ML MoS2 supported on NbS2
functional: ML-r2SCAN+rVV10
unrelaxed interfacial cleavage energy: 0.32 J/m^2

ML MoTe2 supported on NiSi2(110)
functional: ML-r2SCAN+rVV10
unrelaxed interfacial cleavage energy: 0.40 J/m^2

ML GaTe supported on Ir(110)
functional: ML-r2SCAN+rVV10
unrelaxed interfacial cleavage energy: 1.65 J/m^2

monolayer PtS2 on ZrSiS
functional: ML-r2SCAN+rVV10
unrelaxed interfacial cleavage energy: 0.28 J/m^2